Neural-network predictions for possibly hypothetical materials (not calculations)

a-(SiO2)0.635(Al2O3)0.1(ZrO2)0.188(Na2O)0.076
functional: ML-r2SCAN with HSE06's shift
remark: a learned potential made the glass; this method failed a lab check
predicted Tauc band gap: 5.93 eV

bilayer LuOI
functional: ML-r2SCAN+rVV10
remark: this method failed a lab check
separation energy per unit area: 0.265 J/m^2

Pt(001) in contact with Li-terminated LiAlO2(101) (γ-LiAlO2 structure)
functional: ML-r2SCAN+rVV10
remark: this method failed a lab check
interface separation energy: 0.95 J/m^2

a-(GeO2)0.76(SiO2)0.24
functional: ML-r²SCAN
remark: a learned potential made the glass
static k value: 5.10

1L BiOCl supported on VTe2
functional: ML-r2SCAN+rVV10 with HSE06 band edges
remark: this method failed a lab check
E_c − E_F at the interface: 0.18 eV

La2Cu17 [R-3m, rhombohedral]
functional: ML-r²SCAN
predicted energy gap: 0.00 eV

In0.125Al0.875As0.5625Sb0.4375/MgS on GaAs(001)
functional: ML-HSE06 with spin–orbit coupling
remark: this method failed a lab check
valence-band edge of In0.125Al0.875As0.5625Sb0.4375 above that of MgS: 2.54 eV

amorphous La49Y34Ti17 oxide
functional: ML-r2SCAN+rVV10
remark: a learned potential made the glass
elastic modulus: 93 GPa